formula & theory & remark & Schottky barrier Φ$_{n}$ [eV] \\
\hline
LaIr$_{2}$/AlP (001) interface & ML-r2SCAN with HSE06 band edges & this method failed a lab check & 0.5 \\
Ir/ZnO (000-1) interface & ML-r2SCAN with HSE06 band edges & this method failed a lab check & 0.1 \\